Estimated by a model fitted to DFT

When S on O's site next to Sn on In's site in bixbyite In2O3 (Ia-3) is calculated with ML-estimated HSE06, the binding energy of the complex for neutral pair from neutral constituents (isolated defects minus complex) is -0.02 eV.

We ran ML-estimated HSE06 on the vacancy-Be pair (V_Ge–Be_Ge) in argutite (GeO2) and found that its binding energy of the complex for (Be_Ge-V_Ge)′′ formed from Be_Ge′′ + V_Ge^× (isolated defects minus complex) is 0.79 eV.

When interstitial C next to interstitial K in C (Fd-3m) is calculated with surrogate HSE06, the binding energy of the complex for (C_i-K_i)′ formed from C_i′′ + K_i^• (isolated defects minus complex) is 4.84 eV.

When As on Si's site next to interstitial Co in diamond cubic Si (Fd-3m) is calculated with ML-estimated HSE06, the binding energy of the complex for EF at midgap (isolated defects minus complex) is -0.51 eV.

When Be on W's site next to Li on W's site in 2H-WSe2 (P63/mmc) is calculated with ML-HSE06, the binding energy of the complex for (Be_W-Li_W)^× formed from Be_W^× + Li_W^× (isolated defects minus complex) is 1.59 eV.

We ran ML-predicted HSE06 on Ca on Be's site next to Ca on Be's site in wurtzite BeO (P63mc) and found that its binding energy of the complex for (Ca_Be-Ca_Be)^× formed from Ca_Be^× + Ca_Be^× (isolated defects minus complex) is 0.1 eV.

We ran ML-predicted HSE06 on the N-Ca pair (N_i–Ca_Ga) in wurtzite GaN (P63mc) and found that its binding energy of the complex for (Ca_Ga-N_i)^• formed from Ca_Ga^× + N_i^• (isolated defects minus complex) is 1.38 eV.

When the O-O pair (O_i–O_As) in CuAu-I ordered In0.5Ga0.5As (P-4m2) (an ordered alloy) is calculated with ML-estimated HSE06, the binding energy of the complex for EF at the VBM (isolated defects minus complex) is 0.71 eV.

When the Sn-Ga pair (Sn_Mg–Ga_Mg) in rock-salt MgO is calculated with estimated HSE06, the binding energy of the complex for (Ga_Mg-Sn_Mg)^••• formed from Ga_Mg^• + Sn_Mg^•• (isolated defects minus complex) is -0.73 eV.

We ran ML-HSE06 on the C-Sr pair (C_i–Sr_Al) in w-AlN and found that its binding energy of the complex for (Sr_Al-C_i)′′ formed from Sr_Al′ + C_i′ (isolated defects minus complex) is 0.16 eV.

We ran ML-HSE06 on Na on Sc's site next to interstitial Cl in C-type Sc2O3 and found that its binding energy of the complex for EF at midgap (isolated defects minus complex) is 1.22 eV.

We ran ML-HSE06 on C on O's site next to In on La's site in hexagonal La2O3 (P-3m1) and found that its binding energy of the complex for EF at midgap (isolated defects minus complex) is 1.34 eV.

When Zr on Ga's site next to interstitial H in zinc-blende GaP (F-43m) is calculated with ML-estimated HSE06, the binding energy of the complex for (Zr_Ga-H_i)^•• formed from Zr_Ga^• + H_i^• (isolated defects minus complex) is -0.1 eV.

When F on O's site next to Sr on In's site in InGaZnO4 (P2/m) (an ordered alloy) is calculated with ML-predicted HSE06, the binding energy of the complex for (F_O-Sr_In)^• formed from F_O^• + Sr_In^× (isolated defects minus complex) is 0.38 eV.

We ran ML-predicted HSE06 on the Mn-O pair (Mn_i–O_As) in zinc-blende GaAs (F-43m) and found that its binding energy of the complex for (O_As-Mn_i)^• formed from O_As^• + Mn_i^× (isolated defects minus complex) is 0.89 eV.

When the F-Zn pair (F_i–Zn_Ca) in α-CaF2 is calculated with ML-predicted HSE06, the binding energy of the complex for (Zn_Ca-F_i)^• formed from Zn_Ca^• + F_i^× (isolated defects minus complex) is 0.62 eV.